Rough figures, taken from calculations and perturbed at random

Crystal	Symmetry	Case	Theory	Remark	Result
3C-SiC	-	As_i diffusion, q = +1, unpaired electrons: 2	approximate r²SCAN	If the spin changes on the way, to 0 unpaired electrons, the barrier in r2SCAN could be as low as 3.18 eV; If the spin changes on the way, to 0 unpaired electrons, the barrier in HSE06 could be as low as 3.10 eV	migration barrier (in all three dimensions) 3.55 eV
tetragonal SrTiO3	-	Mg_i diffusion, q = +2	approximate r²SCAN	-	migration barrier (in all three dimensions) 0.2 eV
bixbyite Y2O3	-	diffusion of Y-site Ti via Y vacancies, q = -2	approximate HSE	-	migration barrier (in all three dimensions) 2.83 eV
ZnTe	-	Ni_i diffusion, q = 0	approximate HSE	-	migration barrier (in all three dimensions) 0.78 eV
rutile GeO2	-	Sn_i diffusion, q = +4	approximate HSE	-	migration barrier (along [0 1 0]) 2.08 eV
zircon-type HfSiO4	-	Sb_i diffusion, q = +3	approximate r²SCAN	-	migration barrier (along [0 0 1]) 1.74 eV
ZnO	-	Ar_i diffusion, q = 0	approximate r²SCAN	-	migration barrier (within the (0 0 1) plane) 0.21 eV
Al2O3	R-3c	Ta migration by the interstitial mechanism, corundum, charge +5	approximate r²SCAN	1 of the search's elastic bands or relaxations gave no result, which could hide a lower path; In r2SCAN a form with the displaced host atom further from the guest, or the host further rearranged, lies up to 0.3 eV below the lowest compact form	migration barrier (along [0 0 1]) 4.79 eV